None of the values below was calculated or measured; each is a machine-learned estimate of what the named method would yield. Some random noise has been added.

We consider the Pt(111)/SrMoO4(001) (scheelite structure) interface with 13.8 atoms/nm² of Mn (remark: not checked against measurements), for which the estimated r2SCAN relaxed work of separation (impurity left on the energetically preferred surface) is 1.36 J/m².
Checked the estimated r2SCAN+rVV10 work of separation (relaxed separated slabs minus the joined interface, per unit area, with the impurity on its preferred side) for the Nb(110)/NbB(111) (CrB structure) boundary decorated with O at an areal density of 5.7 nm^-2 (remark: this method has passed no lab check, and failed one on pairs that react) and got 3.77 J/m2.
Estimated r2SCAN work of separation for the In(101)/β-YF3-type YF3(010) interface after the addition of 4.5e14 atoms/cm² of S (remark: not checked against measurements): 0.3 J/m².
For the interfacial work of separation of the interface between Au(111) and Ti-ended Ti2SC(0001) (211 MAX structure) containing F at 0.44 monolayer coverage (remark: this method has passed no lab check, and failed one on pairs that react), estimated r2SCAN+rVV10 yields 1.47 J/m2.
Q: What is the estimated r2SCAN work of adhesion (energy per area to part the interface into relaxed surfaces, leaving the impurity where the energy is lower) for In(101) in contact with CeO2(111) (fluorite structure) across an interface containing 9.0 atoms/nm² of F (remark: not checked against measurements)? A: about 1.35 J/m2.
The estimated r2SCAN value of the interfacial work of separation (both surfaces relaxed, impurity retained by the one that binds it more strongly) for a layer of W(110) on a substrate of Y2SiO5(-111) (X2 oxyorthosilicate structure) with Cl at a dose of 1.2e15 cm^-2 sandwiched between them (remark: not checked against measurements) is 0.45 J/m2.
Modelling an overlayer of Pb(001) on NiSi(011) (MnP structure) with an amount of S equivalent to 1/2 ML at the buried interface (remark: not checked against measurements) with estimated r2SCAN, one finds that the separation energy per unit area (after relaxation, impurity kept on the side that minimizes the energy) is 0.8 J/m².
Applied to the Cr(110)/TaN-ended TaN(11-21) (ε-TaN structure) interface after the addition of 11.4 atoms/nm² of O (remark: this method has passed no lab check, and failed one on pairs that react), estimated r2SCAN+rVV10 gives the film-substrate work of separation (including relaxation, with the impurity remaining on the surface where it is more stable) as 1.8 J/m2.
For CuAu(101) bonded to WO2(100) (tugarinovite structure) with C at a coverage of 0.50 ML in between (remark: not checked against measurements), estimated r2SCAN gives the relaxed separation work as 0.65 J/m2.
In the estimated r2SCAN+rVV10 description of TiN(001) on polar orthorhombic hafnia-type HfO2(100) with C at 4.7 atoms per nm² trapped beneath the film (remark: this method failed a lab check: a work of adhesion's change between two substrates), the work of separation after relaxation is about 1.7 J/m2.
Using estimated r2SCAN, we find that the work of adhesion (energy per area to part the interface into relaxed surfaces, leaving the impurity where the energy is lower) for V(110) on LaAlO3(11-20) (rhombohedral perovskite structure) with Mn at a coverage of 1/3 ML trapped beneath the film (remark: not checked against measurements) is 1.54 J/m².
For CuZn(110) on fluorite-type CoSi2(111) with O impurities at 2.0e14 cm⁻² where the two meet (remark: not checked against measurements), the interfacial work of separation at the estimated r2SCAN level of theory is 1.8 J/m².
Question: For the Ag(001)/PtCoO2(01-12) (delafossite structure) boundary decorated with 1.3e15 Mn atoms per square centimetre (remark: not checked against measurements), what is the impurity-modified work of separation in estimated r2SCAN? Answer: 2.9 J/m².
